Approximate values: calculated results with some random noise added.

Based on approximate HSE06 + SOC, the valence band discontinuity ΔEv (positive if higher in GaAs0.875P0.125) for the GaAs0.875P0.125/In0.5625Al0.4375P heterojunction grown on GaAs(001) is estimated at about 0.72 eV.
In this work, the segregation energy normalised per defect for the O-doped Mo Σ5(310) GB (tight-site substitution) at the approximate r2SCAN (Ansatz, on a learned potential's structure, grain ang: 16, mesh ang: 48, relaxed ang: 10) level is about -2.20 eV.
If you need the (6-/8-) level relative to the valence band maximum for a substitutional nitrogen impurity at the oxygen site next to a substitutional tantalum impurity at the hafnium site in orthorhombic HfO2 (Pca2_1, #29) (remark: some electrons of N_O–Ta_Hf(-6) may be the host's own; N_O–Ta_Hf(-6) may not be converged; some electrons of N_O–Ta_Hf(-8) may be the host's own; N_O–Ta_Hf(-8) may not be converged), approximate HSE06 hybrid DFT gives 6.1 eV.
Question: For Sn migration by the vacancy mechanism in ZrO2 (P21/c, monoclinic, on Zr's site, paired with a vacancy of Zr, charge -4), what is the Em in the (1 0 0) plane (upper bound) in approximate r2SCAN meta-GGA? Answer: about 2.7 eV.
Approximate HSE06 hybrid DFT puts the interface segregation energy with respect to a bulk-like site in Si0.5Ge0.5 for As in place of Ge or Si at the interface of Si0.5Ge0.5 on Si(110) (1.19×10¹⁴ per cm²) (remark: the alloy is an ordered stand-in) at 0.0 eV.
For SrMnO3(100) [Pm-3m] grown on LuN(100) [Fm-3m], the approximate r2SCAN+rVV10 with HSE06 band edges conduction band discontinuity ΔEc (positive if higher in SrMnO3) is about 0.43 eV.
